a-Si17.6Y9.5Ta6.8O66.2 / ML-DFT-r2SCAN (remark: a learned potential made the glass) / formation energy E_f -3.16 eV/atom
a-Si25.7Sr11.5O62.8 / ML-DFT-r2SCAN (remark: a learned potential made the glass) / formation energy E_f -3.06 eV/atom
amorphous Sb17As12Se71 / ML-r2SCAN+D3 (remark: a learned potential made the glass) / formation energy E_f -0.04 eV/atom
a-Sc14.5Ti14.1La8.6O62.8 / ML-DFT-r2SCAN (remark: a learned potential made the glass) / formation energy E_f -3.28 eV/atom
a-AsSeS (atomic ratio As:Se:S = 16:63:21) / ML-r2SCAN+D3 (remark: a learned potential made the glass) / formation energy E_f 0.05 eV/atom
amorphous As52Sb10Ga27Te11 / ML-r2SCAN+D3 (remark: a learned potential made the glass) / formation energy E_f -0.17 eV/atom
a-GeAsSe (atomic ratio Ge:As:Se = 12:35:53) / ML-r2SCAN+D3 (remark: a learned potential made the glass) / formation energy E_f -0.06 eV/atom
a-GeSiTe (atomic ratio Ge:Si:Te = 16:6:78) / ML-r2SCAN+D3 (remark: a learned potential made the glass) / formation energy E_f 0.08 eV/atom